Surrogate-model predictions

film of Ag (001) on B-terminated CuAl2-structured W2B (001) | ML-estimated r2SCAN+rVV10 (remark: this method has passed no lab check, and failed one on pairs that react) | work of separation (WoS): 2.38 J m⁻²
cubic LaPb3 (100) grown on hexagonal Hf (10-10) | ML-estimated r2SCAN+rVV10 | work of interfacial separation: 2.31 J m⁻²
ζ-Fe2N-type V2C (111) grown on hexagonal PtSb (10-11) | ML-estimated r2SCAN+rVV10 | work of interfacial separation: 3.41 J m⁻²
bcc Cr (110) grown on orthorhombic SrSnO3 (001) | ML-estimated r2SCAN+rVV10 (remark: this method failed a lab check: work of separation) | work of interfacial separation: 3.69 J m⁻²
Chevrel-phase Mo3Te4 (10-11) grown on hexagonal Ti3Se4 (10-10) | ML-estimated r2SCAN+rVV10 | work of interfacial separation: 1.11 J m⁻²
tetragonal Pt2Si (112) grown on tetragonal Bi2O2Se (103) | ML-estimated r2SCAN+rVV10 (remark: this method failed a lab check: work of separation) | work of interfacial separation: 1.21 J m⁻²
I4/mmm Sr4As2O(101) on R-3 MgTiO3(0001) | ML-estimated r2SCAN+rVV10 | work of interfacial separation: 1.52 J m⁻²
monoclinic Co2Al9 (001) grown on cubic CdSe (100) | ML-estimated r2SCAN+rVV10 (remark: this method failed a lab check: work of separation) | work of interfacial separation: 1.62 J m⁻²